Estimates for ideal, clean interfaces

At the estimated r²SCAN+rVV10 level, P63/mmc Re(10-10) on P63/mcm Hf5Si3(0001) shows a work of separation W_sep of 4.3 J m-2.
According to estimated r²SCAN+rVV10, a film of PdHg(111) [P4/mmm] on TaNi₃(001) [Pmmn] has a work of separation W_sep of 3.3 J m-2.